Lu2IF5 [F222] by ML-r2SCAN, quasi-harmonic to first order → mean linear thermal expansion at 300 K by r2SCAN 14.7 10⁻⁶/K
Ca2Sc4Te4As [P-3] by ML-r2SCAN, quasi-harmonic to first order → mean linear thermal expansion at 300 K by r2SCAN 14.4 10⁻⁶/K
MnSn [P213] by ML-r²SCAN → mean linear thermal expansion at 300 K 26.5 ppm/K
HfZr2Si2 [P4/mbm] by ML-r²SCAN → mean linear thermal expansion at 300 K 7.1 ppm/K
KGaSiO4 [Cmcm] by ML-r2SCAN, quasi-harmonic to first order → mean linear thermal expansion at 300 K by r2SCAN 8.7 10⁻⁶/K
Zn2NiW3O12 [I4] by ML-r2SCAN+U → mean linear thermal expansion at 300 K 7.0 ppm/K
MgCaTe2 [I-42d] by ML-r2SCAN+rVV10, quasi-harmonic to first order → mean linear thermal expansion at 300 K by r2SCAN 4.8 10⁻⁶/K
LaSc2N3 [C2/m] by ML-r2SCAN, quasi-harmonic to first order → mean linear thermal expansion at 300 K by r2SCAN 11.1 10⁻⁶/K
BIr4 [I4/m] by ML-r2SCAN, quasi-harmonic to first order → mean linear thermal expansion at 300 K by r2SCAN 6.7 10⁻⁶/K
Sc8BTe10S [R-3m] by ML-r2SCAN, quasi-harmonic to first order → mean linear thermal expansion at 300 K by r2SCAN 14.6 10⁻⁶/K
pyrite-type PtO2 by ML-r2SCAN, quasi-harmonic to first order → mean linear thermal expansion at 300 K by r2SCAN 4.5 10⁻⁶/K
Ti2GaC [P63/mmc] by ML-r2SCAN, quasi-harmonic to first order → mean linear thermal expansion at 300 K by r2SCAN 7.3 10⁻⁶/K
Mg5CdHg3Se4S5 [Pm] by ML-r2SCAN, quasi-harmonic to first order → mean linear thermal expansion at 300 K by r2SCAN 4.6 10⁻⁶/K
Al3C2N [P-6m2] by ML-r²SCAN → mean linear thermal expansion at 300 K 5.9 ppm/K
Si3Sn2Ge5Mo30 [Cmmm] by ML-r2SCAN+rVV10, quasi-harmonic to first order → mean linear thermal expansion at 300 K by r2SCAN 6.4 10⁻⁶/K
Sc2VIn3CoN7 [P4mm] by ML-r2SCAN, quasi-harmonic to first order → mean linear thermal expansion at 300 K by r2SCAN 7.2 10⁻⁶/K
La2AgZn3Ge4 [P-4m2] by ML-r²SCAN → mean linear thermal expansion at 300 K 15.9 ppm/K
SrCr(PO4)2 [P-1] by ML-r²SCAN → mean linear thermal expansion at 300 K 10.6 ppm/K
Li21La2Mg7Al40Zn3 [Pmm2] by ML-r2SCAN, quasi-harmonic to first order → mean linear thermal expansion at 300 K by r2SCAN 17.7 10⁻⁶/K
ScCoMoO6 [P42nm] by ML-r2SCAN, quasi-harmonic to first order → mean linear thermal expansion at 300 K by r2SCAN 5.8 10⁻⁶/K
NaSrP [P-62m] by ML-r2SCAN+rVV10 → mean linear thermal expansion at 300 K 16.6 ppm/K
ZrSc4SnN4 [C2/m] by ML-r²SCAN → mean linear thermal expansion at 300 K 8.2 ppm/K
V6Ni16Si7 [Fm-3m] by ML-r²SCAN → mean linear thermal expansion at 300 K 9.7 ppm/K
Ti2Al3Si [Fd-3m] by ML-r²SCAN → mean linear thermal expansion at 300 K 10.4 ppm/K